Estimates, from a fitted model

Columns: ML-estimated direct gap E_g^d [eV]; ML-estimated volume per atom [Å³]; ML-estimated Young's modulus [GPa]; ML-estimated electronic permittivity
SnBi3.76Sb0.24Te7, 0.17 33.1 47.4 34.6
As0.5Hf0.4V0.6O1.5, 0.89 12.71 165 8.9
Dy2Tc1.25Re0.75O7, 1.23 12.22 213 5.5
Ag2EuSiSe5, 1.32 24.4 42.5 8.1
ZnVO2, 2.52 10.08 196 4.76
CuGe3As3, 0.75 21.3 74 17.0
TlO, 1.39 17.60 48.3 7.2
FeGe4As4, 0.56 19.56 121 21.4